Learned estimates of DFT results for possibly hypothetical materials (not calculations):

Task: estimate the ML-r2SCAN+U+rVV10 result for HgI6K2U in R3, no. 146.
Answer: electron effective mass 15.3 m₀

Task: estimate the ML model of a dielectric-dependent hybrid + spin-orbit coupling result for SrSnO3/Ca0.5Pb0.5ZrO3 on BiInO3(001) (remark: this method failed a lab check).
Answer: conduction band lineup (Ca0.5Pb0.5ZrO3 measured from SrSnO3) 1.77 eV